Estimated by a model fitted to DFT

crystal  space group  case  theory  remark  result
4H-SiC  P63mc  Cl_C substitution paired with a Sn_C substitution  surrogate HSE06  shallow levels aren't counted  ε(+3/+2) − E_V 1.79 eV
zinc-blende GaAs  -  Si_As-Ni_i complex  ML-HSE06  shallow levels aren't counted  thermodynamic +1/0 level above the valence band 0.38 eV